Machine-learning estimates for known or invented materials (not first-principles results).

Crystal, Space group, Case, Theory, Remark, Result
Co2ZnMgCaRaF12, P-1, -, ML-DFT-r2SCAN, -, static permittivity 8.6
AgPt2Y, P4/mmm, -, ML-DFT-r2SCAN, -, estimated band gap 0.00 eV
"amorphous hafnium silicon aluminum oxynitride (Si/(Hf+Si+Al) = 0.34, Al/(Hf+Si+Al) = 0.18, N/(N+O) = 0.17)", -, -, ML-r2SCAN with HSE06's shift, a learned potential made the glass; this method failed a lab check, estimated Tauc gap 4.61 eV
NiCdSbO6, P-31c, -, ML-r2SCAN+U, -, hole mass 3.15 m_e
Er3Cd2Te6, C2/m, -, ML-DFT-r2SCAN, -, plasma energy in r2SCAN 2.46 eV
TaK2F7, C2/c, -, ML-DFT-r2SCAN, -, energy of formation -3.47 eV per atom
Ba4SiP4 (102) surface, P-42_1c, -, ML-DFT-r2SCAN, -, ionization potential 2.62 eV
RhRu2Pd3Pu2K, P-3, -, ML-DFT-r2SCAN, -, bulk modulus 67 GPa
ZnMg2O3, Cmc2_1, N_{O} defect, ML-r2SCAN with HSE06 band edges, further charges may be stable, transition level above valence band (0/-1) 2.60 eV
IrCoSr2O6, C2/m, -, ML-r2SCAN+U, -, plasma frequency 1.23 eV
a-As0.37Sb0.26S0.37, -, -, ML-r2SCAN+rVV10, a learned potential made the glass, Young's modulus 21.7 GPa
TiLu2O5 (010) surface, Cmcm, -, ML-DFT-r2SCAN, -, ionization potential 6.63 eV
cubic BaO(100) covered by cubic Nb3Au(110), -, -, ML-r2SCAN+rVV10 with HSE06 band edges, this method failed a lab check, electron barrier 0.08 eV
Ge, Im-3m, dilute Ag impurity, ML-DFT-r2SCAN, -, heat of solution from its element 0.95 eV
H16Se2I9N9O4, P-1, -, ML-r2SCAN+rVV10, -, hole mass 1.98 m_e
C12H19BO3, P-1, -, ML-r2SCAN and r2SCAN+rVV10, -, static permittivity 3.62